Estimated by a model fitted to DFT

[surrogate r2SCAN+rVV10] HfB₂(101̄1)/IrGe(011) interface: interfacial work of separation = 3 J/m^2
[surrogate r2SCAN+rVV10] Fm-3m Ca(111) on Fm-3m Pb(111): interfacial work of separation = 1.3 J/m^2
[surrogate r2SCAN+rVV10] NaCl(001) (rock salt structure) with a Tl(0001) overlayer (remark: this method failed a lab check: a work of adhesion's change between two substrates): interfacial work of separation = 0.3 J/m^2
[surrogate r2SCAN+rVV10] AgAlSe₂(101)/RuSb₂(110) interface: interfacial work of separation = 0.6 J/m^2
[surrogate r2SCAN+rVV10] Sr₂Nb₅O₉(001)/InGaO₃(112̄0) interface (remark: this method failed a lab check: work of separation): interfacial work of separation = 2.3 J/m^2
[surrogate r2SCAN+rVV10] VH₂(110)/Rb₂O(111) interface (remark: this method failed a lab check: work of separation): interfacial work of separation = 0.5 J/m^2
[surrogate r2SCAN+rVV10] Co₂MnGa(100)/SiC(100) [F4̄3m] interface (remark: this method failed a lab check: work of separation): interfacial work of separation = 5.3 J/m^2
[surrogate r2SCAN+rVV10] Sc₂C(0001)/TiSi₂(001) [Fddd] interface: interfacial work of separation = 3.1 J/m^2
[surrogate r2SCAN+rVV10] I41md NbP(101) on R-3 CrI3(0001) (remark: this method failed a lab check: work of separation): interfacial work of separation = 0.5 J/m^2
[surrogate r2SCAN+rVV10] LaPb₃(111)/wurtzite CuI(101̄0) interface (remark: this method failed a lab check: work of separation): interfacial work of separation = 0.6 J/m^2
[surrogate r2SCAN+rVV10] Na₄OI₂(001)/Si₂CN₄(100) interface: interfacial work of separation = 0.4 J/m^2
[surrogate r2SCAN+rVV10] Pnma PtSi(100) on P63/mmc Re(10-10): interfacial work of separation = 3.9 J/m^2
[surrogate r2SCAN+rVV10] Cmc21 MoP2(111) on P-3m1 AgScSe2(10-10) (remark: this method failed a lab check: work of separation): interfacial work of separation = 1 J/m^2
[surrogate r2SCAN+rVV10] Ni₂Si(001)/ZrS₂(0001) interface (remark: this method failed a lab check: work of separation): interfacial work of separation = 1.1 J/m^2
[surrogate r2SCAN+rVV10] R-3m Sb(0001) on Fm-3m Al(110): interfacial work of separation = 0.7 J/m^2
[surrogate r2SCAN+rVV10] TiAl(101)/CuGaS₂(103) interface (remark: this method failed a lab check: work of separation): interfacial work of separation = 2.3 J/m^2